Estimates from a network trained on simulations for real and hypothetical materials

[ML-r2SCAN+rVV10] Gd3SbN2 (space group P21/m): cohesive energy Ec = 5.88 eV per atom
[ML-r²SCAN] VAs3 (space group Im-3): Debye temperature θD = 421 K
[ML-r²SCAN] PdSnS (space group Pca21): ionic contribution to the dielectric constant = 8.1
[ML-r²SCAN] LaDyO2Te (space group I4mm): c-axis hole mass mh,c = 3.9 m_0
[ML-r²SCAN] Sc2Cu3Mn3 (space group Pm): absorption cross section per particle volume (C_abs/V) for a small sphere immersed in water, 700 to 1350 nm = 5.42 μm²/μm³
[ML-r²SCAN] Ca3Mg4Al2 (space group C2/m): Fermi velocity vF (rms) = 5.25 ×10⁵ m/s
[ML-r²SCAN] Ge2Rh2In3 (space group C2/m): mean ε2 over 800–2500 nm (interband only, no Drude term) = 31.8
[ML-r²SCAN] Ca4Zn4CrGa (space group R3m): ρλ product along the least favorable axis = 41.4 ×10⁻¹⁶ Ω m²